Estimated by a model fitted to DFT

- diamond cubic Si in Fd-3m, Al on Si's site next to Au on Si's site: estimated DFT-HSE06 binding energy (positive if they attract) (Al_Si(-1) + Au_Si(0) → Al_Si–Au_Si(-1)) 0.71 eV
- α-Ge, complex of sodium at an interstitial site and sodium at an interstitial site: ML-DFT-HSE06 (remark: shallow levels aren't counted) transition level below conduction band (+2/0) 0.11 eV
- monoclinic ZrO2, complex of a tungsten-on-zirconium substitution and carbon at an interstitial site: surrogate DFT-HSE06 binding energy (positive if they attract) (W_Zr(+2) + C_i(+2) → W_Zr–C_i(+4)) 0.18 eV
- α-quartz SiO2, complex of a niobium-on-silicon substitution and a zinc-on-silicon substitution: ML-predicted DFT-HSE06 binding energy (positive if they attract) (Fermi level at mid-gap) 2.39 eV